{"compound": "K3Rb6Y2TlO9", "space_group": "P21/c", "method": "ML-hybrid DFT (HSE06)", "predicted spin-orbit-corrected direct band-gap energy [eV]": 2.94}
{"compound": "Cs18Ca9Mn3I24Br19", "space_group": "P1", "method": "ML-hybrid DFT (HSE06)", "predicted spin-orbit-corrected direct band-gap energy [eV]": 3.25}
{"compound": "RbLiSeBr6", "space_group": "P312", "method": "ML-r2SCAN+rVV10", "predicted spin-orbit-corrected direct band-gap energy [eV]": 2.37}
{"compound": "orthorhombic Sr3GeI2", "space_group": "Immm", "method": "ML-hybrid DFT (HSE06)", "predicted spin-orbit-corrected direct band-gap energy [eV]": 0.45}
{"compound": "AuNO4", "space_group": "P-6m2", "method": "ML-r2SCAN+rVV10", "predicted spin-orbit-corrected direct band-gap energy [eV]": 2.03}
{"compound": "trigonal WMoO2S2", "space_group": "P3m1", "method": "ML-hybrid DFT (HSE06)", "predicted spin-orbit-corrected direct band-gap energy [eV]": 1.57}
{"compound": "HgSb2F12", "space_group": "P-1", "method": "ML-r2SCAN+rVV10", "predicted spin-orbit-corrected direct band-gap energy [eV]": 3.76}
{"compound": "orthorhombic RaZnOTe", "space_group": "Cmcm", "method": "ML-hybrid DFT (HSE06)", "predicted spin-orbit-corrected direct band-gap energy [eV]": 2.24}
{"compound": "Ra2CuSbO6", "space_group": "I4/mmm", "method": "ML-hybrid DFT (HSE06)", "predicted spin-orbit-corrected direct band-gap energy [eV]": 1.66}
{"compound": "rhombohedral EuCrH6", "space_group": "R-3m", "method": "ML-hybrid DFT (HSE06)", "predicted spin-orbit-corrected direct band-gap energy [eV]": 1.71}
{"compound": "orthorhombic Ca4GeI4", "space_group": "Pnma", "method": "ML-r2SCAN+rVV10", "predicted spin-orbit-corrected direct band-gap energy [eV]": 1.06}
{"compound": "monoclinic PtC2S6", "space_group": "C2", "method": "ML-GW (G0W0 from r2SCAN)", "predicted spin-orbit-corrected direct band-gap energy [eV]": 2.15}
{"compound": "monoclinic Y2ZrGeTe6", "space_group": "P2", "method": "ML-r2SCAN+rVV10", "predicted spin-orbit-corrected direct band-gap energy [eV]": 0.69}
{"compound": "CuSc2AsS2", "space_group": "R3m", "method": "ML-r2SCAN+rVV10", "predicted spin-orbit-corrected direct band-gap energy [eV]": 0.90}
{"compound": "trigonal Na2Pb(InO3)2", "space_group": "P-3", "method": "ML-DFT (r2SCAN)", "predicted spin-orbit-corrected direct band-gap energy [eV]": 2.04}
{"compound": "monoclinic Na2BiYS4", "space_group": "P2/m", "method": "ML-DFT (r2SCAN)", "predicted spin-orbit-corrected direct band-gap energy [eV]": 2.11}